crystal & symmetry & system & functional & remark & result \\
\hline
Ag24TaS4(PS4)7 & I23 & - & ML-r2SCANh & - & net moment 0.000 μB/atom \\
monoclinic AsSb$_3$Te$_3$S$_3$ & Cm & - & ML-r2SCAN+rVV10 & - & predicted gap slope with log volume 2.73 eV \\
NbSe$_3$ (001) [P2$_1$/m]/MgF$_2$ (101) [P4$_2$/mnm] & - & - & ML-r2SCAN+rVV10 with HSE06 band edges & this method failed a lab check & hole barrier 5.54 eV \\
orthorhombic Mg$_5$Y$_6$C(100) surface & Immm & - & ML-r2SCAN meta-GGA & - & tensile surface stress averaged over directions 0.75 N/m \\
AgGaSiS4 & C2221 & - & ML-r2SCAN meta-GGA & - & r2SCAN gap without the coupling 2.77 eV \\
trigonal CdMgCaP$_2$O$_8$ & P$\bar{3}$ & at a temperature of 300 K & ML-r2SCAN meta-GGA & - & frequency below which heat is carried (50%) 62.5 cm-1 \\
cubic Sc$_2$Cs$_5$TeCl$_{15}$ & Fm$\bar{3}$m & - & ML-r2SCAN+rVV10 & - & isochoric specific heat at 298 K 0.384 J/(g K) \\
rhombohedral AgK$_2$Cs$_3$Sb$_2$ & R$\bar{3}$m & - & ML-r2SCAN+rVV10 & - & elastic constant (C44) 6.9 GPa \\
trigonal Hg$_7$MoP$_{13}$ & P$\bar{3}$ & at a temperature of 300 K & ML-r2SCAN+rVV10 & - & frequency below which heat is carried (90%) 149 cm-1 \\
Sc$_2$Se$_3$ (001) [Fddd] on ScNbO$_4$ (11$\bar{1}$) [P2/c] & - & - & ML-r2SCAN+rVV10 with HSE06 band edges & - & conduction offset (film less substrate) -0.60 eV \\
rhombohedral GaSbSe$_3$ & R3m & - & ML-r2SCAN+rVV10 & - & distance to the next valence band 0.906 eV \\
RhPdCoGa & P4mm & - & ML-r2SCAN meta-GGA & probably metallic, and in good metals electrons carry most of the heat & minimum lattice thermal conductivity 1.01 W/(m K) \\